Estimates, from a fitted model

For each compound: ML-estimated longitudinal velocity [km/s]; ML-estimated Debye temperature Θ_D [K]; ML-estimated bulk modulus [GPa]; ML-estimated formation enthalpy [eV/atom]; ML-estimated total thermal conductivity [W/m·K]
LiZr2InTe6, 2.94 180 28.5 -0.91 0.8
LuNi4Si2, 5.6 400 173 -0.69 14
Cu0.01Bi2Te0.1SeS1.9, 2.99 180 40.4 -0.31 0.69
ZrCoAs, 5.9 440 166 -0.93 7.8
trigonal YTePdS6 (space group P-31c, no. 163), 4.00 240 40.7 -0.72 2.7
monoclinic Cu2BiP2S7 (space group C2/c, no. 15), 3.75 230 33.5 -0.35 0.9
Al2(FeGe)3, 5.9 460 130 -0.22 3.9
Cu2Ga0.02Ge0.98Se3, 3.69 250 51 -0.30 1.7